Surrogate-model predictions

Compound; Method; Remark; Result
Hf(0001) on C(110) (diamond structure); surrogate r2SCAN+rVV10; this method failed its lab check; interfacial cleavage energy 5.8 J m⁻²
cubic TaN(100) deposited on tetragonal YPO4(110); surrogate r2SCAN+rVV10; this method failed a lab check: work of separation; work of separation (WoS) 1.06 J m⁻²